Estimated by a model fitted to DFT

beta-SiC, B atom occupying a C site paired with an extra, interstitial K atom
functional: surrogate HSE06
defect-pair binding energy for B_C(-1) + K_i(+1) → B_C–K_i(0): 0.88 eV

diamond cubic silicon, defect pair of N at a substitutional site and vanadium at a substitutional site
functional: ML-estimated hybrid DFT (HSE06)
association energy (energy released on pairing) for neutral defects: 1.76 eV

alpha-quartz SiO2, Lu substituting for Si next to the Li interstitial
functional: ML-HSE06
remark: shallow levels aren't counted
CBM-referenced depth of ε(0/-2): 0.35 eV

monoclinic ZrO2, P_O-K_i complex
functional: surrogate HSE06
reaction energy gain for P_O(-1) + K_i(-1) → P_O–K_i(-2): 0.31 eV

monoclinic Ga2O3, K on Ga's site next to a vacancy of Ga
functional: estimated HSE06
remark: shallow levels aren't counted
(-3/-4) level measured from the valence band maximum: 2.9 eV

monoclinic HfO2, nearest-neighbor pair of a copper interstitial and tungsten at a hafnium site
functional: surrogate HSE06
pair binding energy at total charge +3: -0.03 eV

GaN (P63mc), Ti migration by the interstitial mechanism, wurtzite, charge +1
functional: ML-r2SCAN
migration energy: 1.77 eV

zinc-blende AlAs, Si(i) with charge -2
functional: ML-estimated r2SCAN
activation energy for migration: 1.04 eV

HfSiO4 (I41/amd), complex of Fe on the Hf site and Mg at a Si site
functional: estimated HSE06
remark: shallow levels aren't counted
transition level above valence band (0/-1): 1.45 eV

wurtzite AlN, As_N substitution paired with an extra, interstitial Cl atom
functional: ML-predicted HSE06
remark: shallow levels aren't counted
E(+1/-1) − E_VBM: 3.32 eV

Hf0.5Zr0.5O2 in hafnia's polar orthorhombic form, with Hf and Zr in alternate (001) planes, Se substituting for O immediately neighbouring the Fe-on-Zr substitution
functional: ML-predicted HSE06
remark: shallow levels aren't counted
ε(-3/-4) referenced to the valence band edge: 5.44 eV

alpha-Al2O3 (R-3c), Ga in place of one Al atom next to a C atom at an interstitial site
functional: ML-predicted HSE06
complex binding energy with E_F at the conduction band's bottom: -0.23 eV

bixbyite In2O3 (Ia-3), I atom occupying an O site beside F replacing an O atom
functional: ML-predicted HSE06
neutral-state association energy: -0.12 eV

wurtzite ZnO, Te on O's site next to interstitial H
functional: ML-predicted HSE06
binding energy (positive if they attract) (Fermi level at mid-gap): 0.17 eV

orthorhombic Si2N2O, first-neighbour pair formed by the S-on-O substitution and a single Na atom replacing Si
functional: ML-estimated HSE06
fixed-charge binding energy (q = -1): 2.67 eV

InGaZnO4 (P2/m), O on Ga's site next to Sr on Ga's site, an ordered alloy
functional: surrogate HSE06
remark: shallow levels aren't counted
transition level above valence band (+2/+1): 0.24 eV